Estimated by a model fitted to DFT

{"compound": "wurtzite AlN", "system": "Sn substituting for Al immediately neighbouring an interstitial O atom", "method": "ML-estimated HSE06", "binding energy (positive if they attract) (Fermi level at the valence band's top) [eV]": -0.47}
{"compound": "polar orthorhombic HfO2", "system": "B on Hf's site next to Nb on Hf's site", "method": "estimated HSE06", "binding energy (positive if they attract) (B_Hf(-3) + Nb_Hf(-1) → B_Hf–Nb_Hf(-4)) [eV]": 0.02}
{"compound": "β-Ga2O3", "system": "iron at a gallium site paired with iron substituting for gallium", "method": "estimated HSE06", "binding energy for Fe_Ga(0) + Fe_Ga(0) → Fe_Ga–Fe_Ga(0) [eV]": 0.1}
{"compound": "GeO2", "system": "As_i with charge -1, rutile", "method": "surrogate HSE06", "rate-limiting migration barrier [eV]": 0.94}
{"compound": "HfZrO4", "space_group": "Pc", "system": "Be on Zr's site next to P on O's site, an ordered alloy", "method": "surrogate HSE06", "stabilization energy of the pair in Be_Zr(-2) + P_O(+1) → Be_Zr–P_O(-1) [eV]": 1.89}
{"compound": "h-BN", "space_group": "P63/mmc", "system": "Si on N's site next to interstitial Ni", "method": "ML-HSE06", "remark": "shallow levels aren't counted", "ε(0/-1) referenced to the valence band edge [eV]": 3.84}
{"compound": "4H-SiC", "system": "substitutional Ge on the Si site and O occupying one Si site on neighbouring sites", "method": "estimated HSE06", "remark": "shallow levels aren't counted", "E(+2/+1) − E_VBM [eV]": 0.62}
{"compound": "Nb", "space_group": "Im-3m", "system": "Re_Nb bound to a nearest-neighbour Nb vacancy, bcc", "method": "ML-estimated r2SCAN", "migration barrier [eV]": 1.65}